Machine-learning estimates, not calculations

Task: estimate the surrogate r2SCAN+rVV10 result for P63/mmc Ru(0001) on I4/mmm K2UO4(001) (remark: this method failed a lab check: work of separation).
Answer: work of separation 0.51 J/m²

Q: What does surrogate r2SCAN+rVV10 give for tetragonal YB4(100) covered by hexagonal Ta2GaC(0001)?
A: The work of separation is 3.05 J/m².

Q: What does surrogate r2SCAN+rVV10 give for Fm-3m TaN(100) on Fd-3m MgCu2(100)?
A: The work of separation is 1.84 J/m².

Task: estimate the surrogate r2SCAN+rVV10 result for monoclinic Ni3Sn4(20-1) covered by tetragonal TaNi2(110).
Answer: work of separation 3.24 J/m²

Task: estimate the surrogate r2SCAN+rVV10 result for cubic RuSi(100) covered by rhombohedral AlF3(10-14).
Answer: work of separation 0.52 J/m²

Task: estimate the surrogate r2SCAN+rVV10 result for P42/mnm TaO2(110) on Fm-3m Xe(111) (remark: this method failed a lab check: work of separation).
Answer: work of separation 0.29 J/m²

Q: What does surrogate r2SCAN+rVV10 give for P63/mmc WB2(0001) on P4/nmm HfSiS(001)?
A: The work of separation is 2.49 J/m².

Q: What does surrogate r2SCAN+rVV10 give for cubic TiTc(100) covered by cubic PrMg2(111)?
A: The work of separation is 3.52 J/m².

Task: estimate the surrogate r2SCAN+rVV10 result for orthorhombic ZrGe(001) covered by cubic Ir(110).
Answer: work of separation 4.54 J/m²

Q: What does surrogate r2SCAN+rVV10 give for cubic Cu3TaS4(100) covered by tetragonal ZnGa2Se4(100)?
A: The work of separation is 0.46 J/m².

Q: What does surrogate r2SCAN+rVV10 give for SiO2(101) [I-42d] covered by rhombohedral NaNO3(0001)?
A: The work of separation is 1.64 J/m².

Task: estimate the surrogate r2SCAN+rVV10 result for trigonal MgCl2(0001) covered by tetragonal NbP(101) (remark: this method failed a lab check: work of separation).
Answer: work of separation 0.24 J/m²